Approximate values from a learned model for known or invented materials:

Pr2(C2O4)3·6H2O (P-1) | ML-r2SCAN | effective mass of a hole (m*h) 12.1 m_0
Cu(NH3)5F2·NH3 (P21) | ML-r2SCAN+rVV10 | effective mass of a hole (m*h) 18.3 m_0
Rb3Cd2I2F5 (#139) | ML-r2SCAN | effective mass of a hole (m*h) 2.06 m_0
Bi4O5F2 (#4) | ML-r2SCAN | effective mass of a hole (m*h) 5.2 m_0
LiNi(SO4)F (#2) | ML-r2SCAN+U | effective mass of a hole (m*h) 7.6 m_0
Li2MgGaH7 (P-1) | ML-r2SCAN | effective mass of a hole (m*h) 1.46 m_0
VSF3 (#19) | ML-r2SCAN+rVV10 | effective mass of a hole (m*h) 4.7 m_0
RbLiGePbCl6 (#2) | ML-r2SCAN+rVV10 | effective mass of a hole (m*h) 0.84 m_0
SmCuS2 (P21/c) | ML-r2SCAN | effective mass of a hole (m*h) 0.74 m_0
MgCoRhO4 (#187) | ML-r2SCAN+U | effective mass of a hole (m*h) 4.1 m_0
BaLa2TcMoP2O14 (#14) | ML-r2SCAN | effective mass of a hole (m*h) 19.7 m_0
Re2Si6TcN9O45 (P63mc) | ML-r2SCAN | effective mass of a hole (m*h) 26.2 m_0
PbCuScS3 (#63) | ML-HSE06 with spin-orbit coupling where it matters, averaged at 300 K, over all directions | average hole effective mass (HSE06) 0.92 m_0
C38H8F20Te2N2O8 (#2) | ML-r2SCAN+rVV10 | effective mass of a hole (m*h) 6.0 m_0
C16H24CaN2O8 (#2) | ML-r2SCAN+rVV10 | effective mass of a hole (m*h) 12.1 m_0
GeScIO6 (#149) | ML-r2SCAN | effective mass of a hole (m*h) 1.96 m_0
MgInF5 (#15) | ML-r2SCAN | effective mass of a hole (m*h) 6.9 m_0
Sr4ScPaIn2Sb2Te14 (#2) | ML-r2SCAN+rVV10 | effective mass of a hole (m*h) 0.99 m_0
wurtz-kesterite Cu2ZnSnS4 | ML-r2SCAN+rVV10 | effective mass of a hole (m*h) 1.05 m_0
Y2MnF8 (#12) | ML-r2SCAN+U | effective mass of a hole (m*h) 19.0 m_0
CaPb2WO6 (#205) | ML-r2SCAN | effective mass of a hole (m*h) 3.5 m_0
ZnCN3H6I3 (#23) | ML-r2SCAN+rVV10 | effective mass of a hole (m*h) 2.03 m_0
CaZr2SnTe2O4 (#62) | ML-r2SCAN+rVV10 | effective mass of a hole (m*h) 0.44 m_0
Na2Mg2TeSe6 (C2/m) | ML-r2SCAN | effective mass of a hole (m*h) 1.03 m_0